layered perovskite potassium tetrafluoromanganate(II) | ML-r2SCAN+U | hole mass: 17.4 m_e
magnesium nickel oxide (Mg3NiO4) (Cm, no. 8) | ML-r2SCAN+U | hole mass: 4.5 m_e